Estimated by a model fitted to DFT

{"compound": "CaSnO3(0001) (R-3) covered by Li3Sb(111) (Fm-3m)", "method": "surrogate r2SCAN+rVV10", "work of separation per unit area [J/m²]": 1.14}
{"compound": "Ti3InN(111) (Pm-3m) covered by YAg(100) (Pm-3m)", "method": "surrogate r2SCAN+rVV10", "work of separation per unit area [J/m²]": 2.9}
{"compound": "Bi2MoO6(110) (Pca2_1) covered by Pd3Sn(100) (Pm-3m)", "method": "surrogate r2SCAN+rVV10", "remark": "this method failed a lab check: work of separation", "work of separation per unit area [J/m²]": 1.19}
{"compound": "LaLuO3(100) (Pnma) covered by Zr5Al3C(10-10) (P6_3/mcm)", "method": "surrogate r2SCAN+rVV10", "remark": "this method failed a lab check: work of separation", "work of separation per unit area [J/m²]": 1.93}